Machine-learning estimates for real and hypothetical materials (not first-principles results):

We ran ML-r2SCAN+rVV10 with HSE06 band edges on tetragonal CuGaS2 (101) covered by orthorhombic NaAlF4 (010) and found that its valence band offset (NaAlF4 relative to CuGaS2) is -4.28 eV.
When Nb5Si3 on top of InAlAs2 (001) is calculated with ML-r2SCAN, the energy per unit interface area is 1.04 J/m2.
When Ca2N on top of F-terminated diamond (110) is calculated with ML-r2SCAN with HSE06 band edges (remark: this method failed a lab check), the n-SBH is 0.97 eV.
We ran ML-r2SCAN on Hf3Ag2Ga [R-3m, No. 166] and found that its predicted VBM–CBM gap is 0.00 eV.
When ScZn19FeAu4 [P2/c] is calculated with ML-r2SCAN, the ρ(300 K) is 35.6 μΩ·cm.
When SrMg2Co2O6 [P-1, No. 2] is calculated with ML-r2SCAN+U, the formation energy is -2.18 eV/atom.
We ran ML-HSE06 + SOC on the InP/Al0.1875Ga0.8125As0.75Sb0.25 heterojunction (substrate: In0.25Al0.75As(001)) (remark: this method failed a lab check) and found that its valence band offset (InP relative to Al0.1875Ga0.8125As0.75Sb0.25) is -0.55 eV.
When Am2SiO3(CN2) [P-62m, No. 189] is calculated with ML-PBE0, the high-frequency dielectric constant is 4.20.
We ran ML-r2SCAN, quasi-harmonic to first order on NaWSi2 [P4/m] and found that its αV/3 at room temperature (r2SCAN) is 12.5 10⁻⁶/K.
We ran ML-r2SCAN on Li2CdSnTe4 [Pmn21, No. 31] (remark: without LO-TO splitting) and found that its maximum zone-center phonon frequency (no LO-TO splitting) is 314 1/cm.
We ran ML-r2SCAN on O in Co at 600 K and found that its free energy of solute segregation to grain boundaries is -1.03 eV.
When the PbTiO3/KSb0.5Nb0.5O3 heterojunction (substrate: BaTiO3(001)) is calculated with an ML model of a dielectric-dependent hybrid + SOC (remark: this method failed a lab check), the conduction band offset (KNb0.5Sb0.5O3 relative to PbTiO3) is 0.64 eV.
We ran ML-r2SCAN+rVV10 with HSE06 band edges on hexagonal AlN (10-10) covered by triclinic CaGe2O5 (100) and found that its valence band offset (CaGe2O5 relative to AlN) is -1.49 eV.
We ran ML-r2SCAN on Y3RhIn3B2 [I-4m2] and found that its formation energy is -0.58 eV/atom.
We ran ML-r2SCAN+rVV10 on MgYb3Bi4(100) [C2/m, No. 12] and found that its work function Φ is 4.09 eV.
We ran ML-r2SCAN on Ba3Li2TaPb2O10 [Pc, No. 7] and found that its average linear thermal expansion coefficient at room temperature is 13.5 10⁻⁶/K.
When hexagonal BaNiO3 (10-10) deposited on hexagonal AlN (11-20) is calculated with ML-r2SCAN+rVV10 (remark: this method failed a lab check), the work of separation W_sep is 1.14 J/m2.
We ran ML-r2SCAN with HSE06 band edges on HfIr3 on top of CdS (10-10) (remark: this method failed a lab check) and found that its n-SBH is 0.13 eV.
When Sr3TiVO7 [I4mm] is calculated with ML-r2SCAN+U, the predicted VBM–CBM gap is 0.74 eV.
We ran ML-r2SCAN+rVV10 on W(110) on LaInO3(001) (orthorhombic perovskite structure) (remark: this method failed a lab check) and found that its work of separation W_sep is 2.84 J/m2.
We ran ML-r2SCAN with HSE06 band edges on a Hf substitutional on La (HfLa) in LaOF [R-3m, No. 166] (remark: further charges may be stable) and found that its ε(+1/0) − Ev is 5.02 eV.
When KCuPO4·H2O(230) [Pmn21, No. 31] (from the bulk band edges) is calculated with ML-HSE06, the ionization energy is 7.00 eV.
When TaSi2 (0001) (C40 structure) covered by CuAu (101) is calculated with ML-r2SCAN+rVV10 (remark: this method failed a lab check), the work of separation W_sep is 3.04 J/m2.
When SGeO4 [I41md, No. 109] is calculated with ML-HSE06, the high-frequency dielectric constant is 3.59.
We ran ML-r2SCAN on SiIr4O5 [Cm, No. 8] and found that its formation energy is -1.12 eV/atom.
When amorphous aluminum-antimony-tellurium (6 at.% Al, 31 at.% Sb and 63 at.% Te) is calculated with ML-r2SCAN+D3 (remark: a learned potential made the glass), the energy of formation (E_form) is -0.05 eV/atom.
When MgBe7Si8P16(201) [P-4, No. 81] is calculated with ML-RPBE, the RPBE adsorption energy of CO is -0.65 eV.
When Na2O (111) (antifluorite structure) covered by Ti (0001) is calculated with ML-r2SCAN+rVV10 (remark: this method failed a lab check), the work of separation W_sep is 0.74 J/m2.
When Zn2Ti3O8(0001) [R-3m, No. 166] (from the bulk band edges) is calculated with ML-HSE06, the ionization energy is 7.25 eV.
When bilayer GaSnSe is calculated with ML-r2SCAN+rVV10 (remark: this method failed a lab check), the ideal work of separation is 0.258 J/m2.
We ran ML-r2SCAN on Li3MoN3 [Cc, No. 9] and found that its low-frequency dielectric constant is 11.5.
We ran ML-r2SCAN+rVV10 on Sc8Sn4Se3 [C2/m, No. 12] and found that its shear elastic modulus is 41.9 GPa.